Estimates from a network trained on simulations for real and hypothetical materials

compound & space group & theory & remark & result \\
\hline
copper cadmium germanium sulfide & I$\bar{4}$2m & ML-r²SCAN+rVV10 & - & electron effective mass 0.153 electron masses \\
YSnO2N & P63cm, No. 185 & ML-r²SCAN0 & - & static dielectric constant 12.4 \\
amorphous Si$_{0.82}$Al$_{0.14}$Sc$_{0.04}$O$_{1.91}$ & - & ML-DFT (r2SCAN) & a learned potential made the glass & estimated gap with tail states 4.75 eV \\
MgIn on GaN(10-10) & - & ML-DFT (r2SCAN) & - & interface energy 0.61 J/m² \\